formula & method & unrelaxed work of separation [J/m²] \\
\hline
Pb(111)–ML SnS$_2$ interface & ML-r2SCAN+rVV10 & 0.50 \\
monolayer phosphorene on Rh(111) & ML-r2SCAN+rVV10 & 3.84 \\
Y(10$\bar{1}$0)–ML ZrSe$_2$ interface & ML-r2SCAN+rVV10 & 2.38 \\
monolayer TiS3 on NiSi2(110) & ML-r2SCAN+rVV10 & 0.56 \\
Re(0001)–ML GaTe interface & ML-r2SCAN+rVV10 & 1.16 \\
monolayer WS2 on CoSi2(110) & ML-r2SCAN+rVV10 & 0.45 \\
TiTe$_2$–ML α-In$_2$Se$_3$ (tetrahedral In down) interface & ML-r2SCAN+rVV10 & 0.24 \\
Ti(10$\bar{1}$1)–ML WSe$_2$ interface & ML-r2SCAN+rVV10 & 1.86 \\
Y(10$\bar{1}$0)–ML SnS interface & ML-r2SCAN+rVV10 & 4.47 \\
HfSiS–ML MoSSe (S side down) interface & ML-r2SCAN+rVV10 & 0.30 \\
NiSi$_2$(110)–ML PtSe$_2$ interface & ML-r2SCAN+rVV10 & 0.50 \\
Ga(010)–ML WSi$_2$N$_4$ interface & ML-r2SCAN+rVV10 & 0.26 \\
monolayer HfSe2 on TiN(100) & ML-r2SCAN+rVV10 & 0.90 \\
Tl(0001)–ML MoS$_2$ interface & ML-r2SCAN+rVV10 & 0.50 \\
monolayer BiOCl on TaS2 & ML-r2SCAN+rVV10 & 0.23 \\
TiS$_2$–ML ZrS$_3$ interface & ML-r2SCAN+rVV10 & 0.27 \\
TiN(100)–ML GaSe interface & ML-r2SCAN+rVV10 & 0.59 \\
Pt$_3$Sn(111)–ML ZrS$_3$ interface & ML-r2SCAN+rVV10 & 0.86 \\
ZrN(100)–ML Bi$_2$Te$_3$ interface & ML-r2SCAN+rVV10 & 1.15 \\
monolayer ZrS3 on ZrSiS & ML-r2SCAN+rVV10 & 0.31 \\
Pd(111)–ML SnSe interface & ML-r2SCAN+rVV10 & 1.95 \\
Cu(100)–ML α-In$_2$Se$_3$ (tetrahedral In down) interface & ML-r2SCAN+rVV10 & 0.85 \\
ZrSiS–ML α-In$_2$Se$_3$ (octahedral In down) interface & ML-r2SCAN+rVV10 & 0.33 \\
Cd(0001)–ML ZrSe$_3$ interface & ML-r2SCAN+rVV10 & 0.80 \\